1. BeGdO3 (space group Pbcm): ML-hybrid DFT (HSE06) predicted bandgap 3.2 eV
2. CaN2H4 (space group P-31m): ML-hybrid DFT (HSE06) predicted bandgap 4.2 eV
3. O4S5 (space group P2_1/m): ML-hybrid DFT (HSE06) predicted bandgap 3.4 eV
4. SnZrCa2O6 (space group P2_1): ML-hybrid DFT (HSE06) predicted bandgap 5.8 eV
5. BeZn2Te3 (space group Cmc2_1): ML-DD-RSH-CAM with spin-orbit coupling predicted bandgap 2.9 eV
6. ErB2O4Br (space group P-1): ML-hybrid DFT (HSE06) (remark: 4f levels left out) predicted bandgap 5.8 eV
7. V6SbTe2I3 (space group C2/m): ML-hybrid DFT (HSE06) predicted bandgap 1.5 eV
8. CrCsBr3 (space group C2/c): ML-hybrid DFT (HSE06) predicted bandgap 2.9 eV
9. Al2GeTe4 (space group I-4): ML-hybrid DFT (HSE06) predicted bandgap 1.0 eV
10. CdZnGe2P4 (space group I-4): ML-G0W0 with spin-orbit coupling predicted bandgap 1.8 eV
11. Be3Cu2Te4 (space group Pm): ML-hybrid DFT (HSE06) predicted bandgap 1.1 eV
12. SnGa23 (space group Pm-3n): ML-hybrid DFT (HSE06) predicted bandgap 0.0 eV
13. Ca2Zr5N8 (space group Pmn21): ML-hybrid DFT (HSE06) predicted bandgap 1.5 eV
14. TiO(NO3)2 (space group P-1): ML-hybrid DFT (HSE06) predicted bandgap 4.2 eV
15. Co2Sc2O7 (space group I41/a): ML-hybrid DFT (HSE06) predicted bandgap 2.1 eV
16. CsLaMo2O8 (space group P-3): ML-hybrid DFT (HSE06) predicted bandgap 5.7 eV
17. Mo2NbTe2Se4 (space group P3m1): ML-hybrid DFT (HSE06) predicted bandgap 0.0 eV
18. CoAgNa3TeO6 (space group C2): ML-hybrid DFT (HSE06) predicted bandgap 2.4 eV
19. PbSnSe3 (space group Pnma): ML-hybrid DFT (HSE06) predicted bandgap 0.9 eV
20. Cd2Ag3AsWO9 (space group C2/c): ML-GW (G0W0@r2SCAN) predicted bandgap 2.4 eV
21. CsGe2BiTe (space group Pnma): ML-HSE06+D3 predicted bandgap 1.2 eV
22. Zn5Bi6O8Cl12 (space group Immm): ML-hybrid DFT (HSE06) predicted bandgap 4.0 eV
23. AuKCl4 (space group C2/c): ML-GW (G0W0@r2SCAN) predicted bandgap 4.3 eV
24. SrVTe2As2Au4 (space group P2_1/c): ML-hybrid DFT (HSE06) predicted bandgap 0.1 eV
25. Cu4Y11Ge10B8 (space group R3m): ML-hybrid DFT (HSE06) predicted bandgap 0.0 eV
26. SnCd2Se4 (space group I-4): ML-hybrid DFT (HSE06) predicted bandgap 1.6 eV
27. MgGa2GeN4 (space group R-3): ML-evGW0 predicted bandgap 4.0 eV
28. NbAgKTlS4 (space group Fdd2): ML-hybrid DFT (HSE06) predicted bandgap 2.9 eV
29. InAu4La2Sb3 (space group P-4m2): ML-hybrid DFT (HSE06) predicted bandgap 0.0 eV
30. KNaPb2Br6 (space group R3): ML-hybrid DFT (HSE06) predicted bandgap 3.7 eV
31. Sn15As8P12 (space group P-43m): ML-G0W0 with spin-orbit coupling predicted bandgap 1.0 eV
32. Be2MgSi3N6 (space group C2): ML-DD-RSH-CAM with spin-orbit coupling predicted bandgap 6.1 eV